Learned estimates of DFT results for materials that may not exist (not calculations)

Task: estimate the ML-r²SCAN result for the (11-1) surface of Rb2Ga2Se7 (C2/c).
Answer: ionization potential 4.74 eV

Task: estimate the ML-r²SCAN result for Pd4AuZn3 (R-3m).
Answer: shear modulus 46.8 GPa

Q: What does ML-r²SCAN with hybrid band edges give for an a-NbTaO5/1L MoS2 gate stack (remark: a learned potential made the glass; this method failed a lab check)?
A: The electron barrier is 0.64 eV.

Task: estimate the ML-HSE result for SrY3Si13C6 (No. 59).
Answer: estimated band gap 0.00 eV

Task: estimate the ML-r²SCAN+rVV10 with HSE06 band edges result for Pnma BaH2(001) on Cm AlGa3N4(010) [wurtzite (11-20)].
Answer: valence offset (film less substrate) -0.61 eV

Task: estimate the ML-HSE06 on a learned potential's paths result for oxygen vacancy diffusion in PbSb2O6-type MnSb2O6 (ion charge: -2, path: the easiest).
Answer: migration barrier 1.15 eV

Task: estimate the ML-r²SCAN+rVV10 result for melt-quenched amorphous HfO2-ZrO2-Nb2O5 (molar ratio 49.7:39.8:10.5) (remark: a learned potential made the glass).
Answer: formation energy -3.52 eV/atom

Task: estimate the ML-r²SCAN+rVV10 result for Mg(0001)/TiO2-terminated cubic perovskite-type SrTiO3(001) (remark: this method failed a lab check).
Answer: work of separation 1.32 J/m²

Q: What does ML-r²SCAN give for a (130)-oriented Th3GeSe2 surface (No. 71)?
A: The work function is 2.81 eV.

Q: What does ML-HSE give for In on Pb's site in PbSe2 (P21/c) (remark: further charges may be stable)?
A: The transition level above valence band (0/-1) is 0.40 eV.

Task: estimate the ML-HSE result for BiCoSe (No. 198).
Answer: estimated band gap 0.84 eV

Task: estimate the ML-r²SCAN result for the (221) surface of Ti4Ga2Ru2O3 (Cmmm).
Answer: work function 3.95 eV

Q: What does ML-HSE give for the Si_Ga defect in GaTeCl (No. 58) (remark: further charges may be stable)?
A: The transition level above valence band (+1/0) is 2.18 eV.

Task: estimate the ML-r²SCAN on a learned potential's paths result for nickel vacancy diffusion in YNi2 (No. 191) (path: the easiest).
Answer: migration barrier 0.94 eV

Task: estimate the ML-r²SCAN+rVV10 with HSE06 band edges result for Fd-3m YPt2(100) on Fm-3m Na2S(111) (remark: this method failed a lab check).
Answer: electron barrier 0.42 eV

Task: estimate the ML-r²SCAN result for amorphous Hf29La29Zr21Ta21 oxide (remark: a learned potential made the glass).
Answer: static dielectric constant 21.8